Mg2HgZn2Se5 (Cmc21) / ML-r2SCAN and r2SCAN+rVV10 / εs: 9.9
GaScO3 (Pnma) / ML-r2SCAN / εs: 24.6
potassium trifluorocobaltate(II) (R-3c) / ML-r2SCAN+U and HSE06 / εs: 6.9
ScLaTi2O6 (R3) / ML-r2SCAN / εs: 29.6
Mg7Re2Si8Ni6O36 (P-1) / ML-PBEsol+U / εs: 10.6
NaCaBe2(BO3)2Cl (Cc) / ML-r2SCAN / εs: 7.4
cobaltous iodate (P21) / ML-r2SCANh / εs: 8.1
Ge3SiS8 (P-4m2) / ML-r2SCANh / εs: 7.7
AgCuMgSiS4 (Pc) / ML-PBEsol+U / εs: 8.0
Mg2CuAsPO8 (Pm) / ML-r2SCAN and HSE06 / εs: 7.3
CsSiF8 (P-1) / ML-r2SCAN / εs: 5.08
Tm3FeO6 (Cmc21) / ML-r2SCAN+U and HSE06 / εs: 13.8
VWO5 (C2/m) / ML-r2SCAN+U, with HSE06's ε∞ / εs: 22.5
ordered Ga0.25Al0.75Te (P3m1) / ML-r2SCAN and r2SCAN+rVV10 / εs: 9.0
AgLa2(SiO3)3F (P-6m2) / ML-r2SCAN / εs: 10.5
Cu6GeWSe8 (P63mc) / ML-r2SCAN / εs: 9.4
CrCoO4 (Cmcm) / ML-r2SCAN+U and HSE06 / εs: 8.3
BaPt(PO4)2 (C2/m) / ML-r2SCAN / εs: 9.3
Ca2Ge3S8 (C2/m) / ML-HSE06 / εs: 14.5
Ca2Ni4PtO11 (P1) / ML-r2SCAN+U and HSE06 / εs: 10.5
KPaUO6 (Imma) / ML-r2SCAN / εs: 16.4
LiCu2PS4 (I-42m) / ML-r2SCAN / εs: 8.6
Lu2BeGa2O7 (P2221) / ML-r2SCAN / εs: 12.7
Mg3CaTe4 (R-3m) / ML-r2SCAN0 / εs: 16.9
FeSi2AgO6 (R-3) / ML-r2SCAN+U and HSE06 / εs: 8.9
YLu2I3O15 (C2/c) / ML-HSE06 / εs: 11.6
CsRbLu2Zr4Sc8N16 (Pmm2) / ML-r2SCAN / εs: 44.9
Ba3BeO3(O2) (Pmma) / ML-r2SCAN / εs: 20.2
SrTiO2(TeO3) (P-1) / ML-r2SCAN / εs: 20.7
Ag2BiPO4 (Cmcm) / ML-r2SCAN / εs: 22.1
Ga3Am(BO3)4 (C2) / ML-HSE06 / εs: 11.2
LiLaO2 (Pbcm) / ML-r2SCAN / εs: 23.6